crystal & symmetry & functional & surface formation energy [J/m2] \\
\hline
TaLa$_{2}$AgSe$_{2}$O$_{10}$ (001) surface & P$\bar{1}$ & ML-DFT-r2SCAN & 0.40 \\
Pt$_{2}$Pd$_{5}$Mg (201) surface & Pbam & ML-DFT-r2SCAN & 1.56 \\